Machine-learning estimates, not calculations

Formula; Space group; Case; Theory; Remark; Result
bulk 2H-MoS2; -; single Y atom replacing Mo next to Be on the Mo sublattice; ML-predicted HSE06; -; pair binding energy for a Fermi level at the valence band's top 1.39 eV
HfZrO4; Pc; complex of the Ca_Hf substitutional defect and a single Na atom replacing Hf at nearest-neighbour separation, an ordered alloy; ML-HSE06; -; energy gain upon Ca_Hf(0) + Na_Hf(-1) → Ca_Hf–Na_Hf(-1) 1.05 eV
AlN; P63mc; interstitial hafnium diffusion, wurtzite, charge +1; ML-HSE06; -; long-range migration barrier 1.77 eV
monoclinic HfO2; -; I on O's site next to interstitial C; ML-estimated HSE06; shallow levels aren't counted; +1/-1 level, VBM-referenced 3.35 eV
monoclinic ZrO2; -; Zn substituting for Zr next to an extra, interstitial F atom; ML-predicted HSE06; -; energy gain upon Zn_Zr(-1) + F_i(0) → Zn_Zr–F_i(-1) 1.48 eV
GaAs; F-43m; Fe migration by the vacancy mechanism, zinc-blende, on Ga's site, paired with a vacancy of Ga, charge +2; ML-predicted HSE06; -; rate-limiting migration barrier 2.4 eV
crystalline InGaZnO4, with Ga and Zn ordered in rows; -; complex of barium at a zinc site and tin substituting for indium; ML-HSE06; shallow levels aren't counted; transition level above valence band (+2/+1) 0.27 eV
LaAlO3; R-3c; interstitial Sb diffusion, rhombohedral, charge -1; ML-predicted r2SCAN; -; long-range migration barrier 0.95 eV
h-BN; P63/mmc; Fe_B-H_i pair; ML-predicted HSE06; shallow levels aren't counted; E(-1/-2) − E_VBM 4.87 eV
SiGe, ordered as zinc blende (the real alloy is random); -; B in place of one Si atom next to Cu on the Ge site; ML-HSE06; -; binding energy for all-neutral constituents 0.3 eV
InGaAs2; P-4m2; migration of interstitial zinc, ordered zinc-blende, charge 0; ML-predicted r2SCAN; -; migration barrier 0.56 eV
wurtzite ZnO; P63mc; nearest-neighbor pair of a zinc vacancy and a Sr_Zn substitution; surrogate HSE06; shallow levels aren't counted; transition level above valence band (-1/-2) 1.24 eV
hexagonal La2O3; -; Li on La's site next to interstitial Ni; estimated HSE06; -; association energy for Li_La(-2) + Ni_i(+2) → Li_La–Ni_i(0) 1.72 eV
alpha-Al2O3; R-3c; potassium at an aluminum site paired with silicon replacing an aluminum atom; ML-HSE06; shallow levels aren't counted; thermodynamic +2/+1 level above the valence band 0.43 eV
bromellite (BeO); -; single C interstitial directly beside the Y-on-Be substitution; surrogate HSE06; -; pair binding energy (Y_Be(+1) + C_i(0) → Y_Be–C_i(+1)) 0.86 eV
zinc-blende InP; -; Be on In's site next to S on P's site; ML-estimated HSE06; -; binding energy (positive if they attract) (between neutral defects) 1.78 eV